Approximate values from a learned model for possibly hypothetical materials:

| crystal | theory | remark | formation energy per atom (E$_{form}$) [eV atom⁻¹] |
|---|---|---|---|
| amorphous Mo–Pd (87 at.% Mo and 13 at.% Pd) | ML-r2SCAN | a learned potential made the glass | 0.32 |
| amorphous Al64Bi36 oxide | ML-r2SCAN+rVV10 | a learned potential made the glass | -2.53 |
| amorphous Hf-La-Zr-O-N (cation ratio Hf:La:Zr = 59:26:15, N/(N+O) = 0.87) | ML-r2SCAN+rVV10 | a learned potential made the glass | -2.01 |
| amorphous Mo37Te37B26 oxide | ML-r2SCAN+rVV10 | a learned potential made the glass | -1.87 |
| amorphous Mo72Al17Ta11 oxynitride with 50% N | ML-r2SCAN+rVV10 | a learned potential made the glass | -1.67 |
| amorphous Sn$_{0.41}$Ga$_{0.37}$Zn$_{0.22}$O$_{x}$ | ML-r2SCAN+rVV10 | a learned potential made the glass | -1.81 |
| amorphous Hf76B24 oxide | ML-r2SCAN+rVV10 | a learned potential made the glass | -3.48 |
| amorphous Ge16Te68Sn16 | ML-r2SCAN+rVV10 | a learned potential made the glass | 0.01 |
| amorphous Co–Si–B (76 at.% Co, 4 at.% Si and 20 at.% B) | ML-r2SCAN | a learned potential made the glass | 0.00 |
| amorphous Ga–Te–Se (28 at.% Ga, 65 at.% Te and 7 at.% Se) | ML-r2SCAN+rVV10 | a learned potential made the glass | -0.20 |
| amorphous C70H12Si11N7 at 2.224 g/cm³ | ML-r2SCAN+rVV10 | a learned potential made the glass | 0.28 |
| amorphous silicon-carbon (86 at.% Si and 14 at.% C, 2.435 g/cc) | ML-r2SCAN+rVV10 | a learned potential made the glass | 0.27 |
| amorphous B$_{0.274}$C$_{0.548}$N$_{0.178}$:H (27 at.% H, 2.820 g/cc) | ML-r2SCAN+rVV10 | a learned potential made the glass | 0.15 |
| amorphous Ti67Nb33 oxide | ML-r2SCAN+rVV10 | a learned potential made the glass | -3.13 |
| amorphous Ba–Ge–Se (9 at.% Ba, 44 at.% Ge and 47 at.% Se) | ML-r2SCAN+rVV10 | a learned potential made the glass | -0.35 |
| amorphous Hf86Nb9Si5 oxide | ML-r2SCAN+rVV10 | a learned potential made the glass | -3.61 |
| amorphous C48H52 at 1.526 g/cm³ | ML-r2SCAN+rVV10 | a learned potential made the glass | 0.03 |
| amorphous Mn–Zr–N (48 at.% Mn, 24 at.% Zr and 28 at.% N, 2.970 g/cc) | ML-r2SCAN+rVV10 | a learned potential made the glass | -0.38 |
| amorphous Se74Sn14Nb12 oxide | ML-r2SCAN+rVV10 | a learned potential made the glass | -1.40 |
| amorphous In41Ga25Al20Zn14 oxide | ML-r2SCAN+rVV10 | a learned potential made the glass | -2.10 |
| amorphous Hf$_{0.55}$La$_{0.33}$Si$_{0.08}$Ba$_{0.04}$O$_{x}$ | ML-r2SCAN+rVV10 | a learned potential made the glass | -3.69 |
| amorphous W–Fe–Y (60 at.% W, 26 at.% Fe and 14 at.% Y) | ML-r2SCAN | a learned potential made the glass | 0.42 |
| amorphous Si22Ag36Se26Te16 | ML-r2SCAN+rVV10 | a learned potential made the glass | -0.08 |
| amorphous P36As64 | ML-r2SCAN+rVV10 | a learned potential made the glass | 0.12 |
| amorphous Ge$_{0.5}$P$_{0.18}$Zr$_{0.18}$Sc$_{0.14}$O$_{x}$ | ML-r2SCAN+rVV10 | a learned potential made the glass | -2.45 |
| amorphous B$_{0.45}$Al$_{0.27}$Zr$_{0.24}$P$_{0.04}$O$_{x}$ | ML-r2SCAN+rVV10 | a learned potential made the glass | -2.99 |
| amorphous Hf-Al-Y-O-N (cation ratio Hf:Al:Y = 85:9:6, N/(N+O) = 0.5) | ML-r2SCAN+rVV10 | a learned potential made the glass | -2.67 |
| amorphous ZrTaO$_{x}$ (Zr:Ta = 81:19) | ML-r2SCAN+rVV10 | a learned potential made the glass | -3.54 |
| amorphous B-Hf-Si-O-N (cation ratio B:Hf:Si = 48:41:11, N/(N+O) = 0.1) | ML-r2SCAN+rVV10 | a learned potential made the glass | -2.89 |
| amorphous Al77Zr14S9 oxide | ML-r2SCAN+rVV10 | a learned potential made the glass | -3.19 |
| amorphous Fe–Ta–Zr (67 at.% Fe, 29 at.% Ta and 4 at.% Zr) | ML-r2SCAN | a learned potential made the glass | 0.13 |
| amorphous Ge–P (7 at.% Ge and 93 at.% P) | ML-r2SCAN+rVV10 | a learned potential made the glass | 0.04 |